Estimates, from a fitted model

# ML-estimated volume per atom [Å³/atom]; ML-estimated Debye temperature [K]; ML-estimated formation enthalpy [eV/atom]; ML-estimated modulus of rigidity [gigapascals]
S4Yb2Zn is 22.8 265 -1.81 28
Mn2ZrO4 is 12.04 483 -2.77 60
FeCu4AsHgTe6 is 25.4 188 -0.13 20
CoC4H8O2F2 is 8.91 343 -0.67 10
MgCeGeH is 19.03 333 -0.68 42
Eu3Pt2 is 27.7 155 -0.93 22
HfTa2 is 19.73 189 -0.05 44
NdAuO3 is 14.27 323 -2.05 55
Lu0.62Mn0.38 is 22.9 202 -0.12 32
RbCa3TaO6 is 14.85 407 -3.13 54
Lu0.66Gd0.34VO4 is 13.27 396 -3.14 51
Be11Ga4As4Br16 is 24.3 206 -0.94 14
EuPr2ClO4 is 17.09 313 -3.50 43
Rb3Zr7BI20 is 36.9 129 -1.23 9
MgSnPd5 is 15.84 284 -0.57 52
P21/m RhSO3F is 13.25 293 -1.25 25
Fe5Cr3ClO12 is 11.17 537 -1.95 63
C2/m Ca2Sb2S3O2 is 21.0 255 -1.69 21
BeAgF3 is 11.80 308 -2.56 22
ZnH6C2S7 is 16.16 231 -0.20 6.6
SrZnGaF7 is 12.99 354 -3.22 29
Pr2Al3Si2 is 20.8 407 -0.61 55
Sn3IrSe3S5 is 23.1 212 -0.46 22
Hf5Au3 is 19.91 245 -0.46 63